Machine-learning estimates for known or invented materials

[ML-r2SCAN+rVV10] BiInSe2 (space group R3m), evaluated at temperature T = 300 K: κ_lat without phonon-isotope scattering = 0.8 W/(m·K)
[ML-DFT (r2SCAN)] Fe3Al5O12 (space group C2/m), temperature: 300: Tr(κ_L)/3 of the isotopically pure material at room temperature (BTE, r2SCAN functional) = 17 W/(m·K)